Neural-network predictions for known or invented materials (not first-principles results).

Calculations on the (110) surface of ScMg4Nb4 (I4/mmm) with ML-r²SCAN+rVV10 yield a work function of 3.91 eV.
With ML-r²SCAN, we obtain for a (001)-oriented surface of ScB3 (Pmma, No. 51) a work function of 4.01 eV.